Estimates, from a fitted model

ML-estimated ΔH_f [eV/at.]
Ba₃Li₂ (Cmc2₁) | -0.05
KCs₂GdCl₆ | -2.48
Cl₄Y₅ | -1.73
LiLaF₄ (I4₁/a) | -4.06
SiNiSe₃F₂₄ | -1.96
Co₀.₀₁Mn₀.₉₉O₂.₀₁H₀.₀₂ | -1.81
CsCoW3O11 | -2.14
LaMo₆S₈ (lanthanum molybdenum sulfide) | -1.01
CoC₆ | 0.30
NaH₂ClO | -1.46
CaCe₀.₉₁Y₀.₀₉O₂.₉₇₅ | -3.57
SrLi₆O₄ | -2.23
InIr | -0.20
Rb₂Mg₀.₁₅Zn₀.₈₅Br₄ | -1.76
Na₃B₂ | 0.06
RuC4S4 (P21/c) | 0.25